Neural-network predictions for known or invented materials (not first-principles results):

ML-r²SCAN+rVV10 gives Ti2O(0001) (P-3m1)/BaSrTi2O6(110) (I4mm) [perovskite (100)] (remark: this method failed a lab check) an ideal work of separation (W_sep) of 3.29 J m-2.
ML-r²SCAN+rVV10 gives IrF3(0001) (R-3c)/Nd2O3(0001) (P-3m1) (remark: this method failed a lab check) an ideal work of separation (W_sep) of 2.21 J m-2.
ML-r²SCAN+rVV10 predicts that ZrGeTe4(010) (Cmc21)/ZrS3(001) (P21/m) (remark: this method failed a lab check) has an ideal work of separation (W_sep) of 0.22 J m-2.
ML-r²SCAN+rVV10 predicts that Fm-3m Pt(111) on P4/mmm TiAl(101), fit 3 (remark: this method failed a lab check) has an ideal work of separation (W_sep) of 5.67 J m-2.
ML-r²SCAN+rVV10 predicts that VP(10-10) (P63/mmc)/HfO2(111) (Fm-3m) (remark: this method failed a lab check) has an ideal work of separation (W_sep) of 0.82 J m-2.
ML-r²SCAN+rVV10 predicts that P-6m2 TaN(11-20) on P2/c YTaO4(010) (remark: this method failed a lab check) has an ideal work of separation (W_sep) of 1.99 J m-2.
ML-r²SCAN+rVV10 predicts that F-43m ZnSe(110) on Fm-3m NdS(100) (remark: this method failed a lab check) has an ideal work of separation (W_sep) of 0.92 J m-2.
ML-r²SCAN+rVV10 gives TaAs2(20-1) (C2/m)/As2Se3(010) (P21/c) (remark: this method failed a lab check) an ideal work of separation (W_sep) of 0.52 J m-2.
ML-r²SCAN+rVV10 predicts that P213 CoSi(110) on I-42d CuInS2(110) (remark: this method failed a lab check) has an ideal work of separation (W_sep) of 1.24 J m-2.
ML-r²SCAN+rVV10 predicts that Cmcm BaZnOS(001) on P21/c Ag2SiS3(001) (remark: this method failed a lab check) has an ideal work of separation (W_sep) of 0.67 J m-2.
ML-r²SCAN+rVV10 gives NaCl(100) (Fm-3m)/GaSe(0001) (P63/mmc) (remark: this method failed a lab check) an ideal work of separation (W_sep) of 0.19 J m-2.
ML-r²SCAN+rVV10 gives RbBr(100) (Fm-3m)/SnTe(100) (Fm-3m), lattice match 2 (remark: this method failed a lab check) an ideal work of separation (W_sep) of 0.28 J m-2.
ML-r²SCAN+rVV10 gives HfN(100) (Fm-3m)/InP(110) (F-43m) (remark: this method failed a lab check) an ideal work of separation (W_sep) of 1.53 J m-2.
ML-r²SCAN+rVV10 predicts that Ag3PO4(100) (P-43n)/SiO2(100) (I-42d) (remark: this method failed a lab check) has an ideal work of separation (W_sep) of 2.17 J m-2.
ML-r²SCAN+rVV10 gives WN(0001) (P-6m2)/TlI(001) (Cmcm) (remark: this method failed a lab check) an ideal work of separation (W_sep) of 1.50 J m-2.
ML-r²SCAN+rVV10 gives Pm-3m Na3OCl(100) on P42/nmc HfO2(001) (remark: this method failed a lab check) an ideal work of separation (W_sep) of 1.46 J m-2.
ML-r²SCAN+rVV10 gives La2Zr2O7(110) (Fd-3m)/MgO(100) (Fm-3m) (remark: this method failed a lab check) an ideal work of separation (W_sep) of 0.69 J m-2.
ML-r²SCAN+rVV10 gives P63/mmc Ti(10-11) on F-43m CdTe(110) (remark: this method failed a lab check) an ideal work of separation (W_sep) of 2.01 J m-2.
ML-r²SCAN+rVV10 predicts that PtSb(10-10) (P63/mmc)/Ca2Pt3O8(0001) (R-3m) (remark: this method failed a lab check) has an ideal work of separation (W_sep) of 0.68 J m-2.
ML-r²SCAN+rVV10 gives InGaP2(112) (P-4m2) [zincblende (110)]/BiGaO3(001) (Pcca) (remark: this method failed a lab check) an ideal work of separation (W_sep) of 0.99 J m-2.
ML-r²SCAN+rVV10 predicts that P63/mmc V2GaC(0001) on Pm-3m LaCd(110) (remark: this method failed a lab check) has an ideal work of separation (W_sep) of 2.98 J m-2.
ML-r²SCAN+rVV10 gives Fm-3m NaBr(100) on P63/mmc Ru(10-10) (remark: this method failed a lab check) an ideal work of separation (W_sep) of 0.90 J m-2.
ML-r²SCAN+rVV10 gives Sr2Ge(001) (Pnma)/SiO2(10-10) (P3221) (remark: this method failed a lab check) an ideal work of separation (W_sep) of 2.51 J m-2.
ML-r²SCAN+rVV10 gives Cmcm SnSe(111) on Fm-3m TiN(100) (remark: this method failed a lab check) an ideal work of separation (W_sep) of 0.82 J m-2.